These calculated values have been blurred a little, so none is exact.

For the barrier to long-range migration in three dimensions for Hf migration by the interstitial mechanism in Sc2O3 (Ia-3, bixbyite, charge +4) (remark: In r2SCAN another form that isn't compact lies up to 0.1 eV below the one that the barrier counts from), the approximate HSE06 value is about 2.91 eV.
For a system consisting of the F-Ga pair (F_O–Ga_Al) in theta-Al2O3, the approximate HSE06 pairing energy for (F_O–Ga_Al)′ formed from F_O′ + Ga_Al^{×} (energy cost of separating the pair) is about 1.93 eV.
When interstitial Cu at the Si/Si0.75Ge0.25(001) interface (incorporated dose: 1.66x10^14 at/cm2) (remark: the alloy is an ordered stand-in) is treated with approximate HSE06, the energy of segregation from the silicon interior to the interface is about 0.03 eV.
Modelling orthorhombic TlF(100)/orthorhombic TiP2S6(100) with approximate r2SCAN+rVV10, one finds that the interfacial work of separation is 0.22 J m⁻².
For the ΦBn for C49-TiSi2 in contact with AlGaN2(0001) (remark: this method failed its lab check), the approximate r2SCAN with HSE06 band edges value is 1.46 eV.
If approximate r2SCAN is used for interstitial H diffusion in diamond-cubic C (-1 charge state), the resulting barrier to long-range migration in three dimensions is 2.2 eV.
Here the pairing energy for (F_O–N_O)^{••••} formed from F_O^{•} + N_O^{•••} (energy cost of separating the pair) for the F-N pair (F_O–N_O) in indium gallium zinc oxide (InGaZnO4) (P2/m, #10, ordered alloy structure) (remark: F_O–N_O(+4) may not be converged; the host may rearrange around N_O(+3); N_O(+3) may not be converged) is given by approximate HSE06 as about -1.47 eV.
Estimated barrier to long-range migration in three dimensions for interstitial Pd diffusion in fluorite-type CaF2 (neutral) (approximate HSE06): about 1.03 eV.
Approximate r2SCAN | interstitial P diffusion in polar orthorhombic HfO2 (+5 charge state) | upper-bound migration energy Em parallel to the (0 1 0) plane | about 1.94 eV
System: cubic Ag(111) on a rhombohedral CrI3(0001) substrate (remark: this method failed a lab check: a barrier's change between two metals on one substrate); functional: approximate r2SCAN+rVV10 with HSE06 band edges; ΦBn: about 0.85 eV.
For an indium–phosphorus divacancy (V_In–V_P) in zinc-blende InP (F-43m, #216), we find the approximate HSE06 E(2-/0) - E_VBM to be 0.4 eV.
When Cu alloyed with vanadium (T = 450 K) is treated with approximate r2SCAN, the intergranular segregation free energy is -0.60 eV.
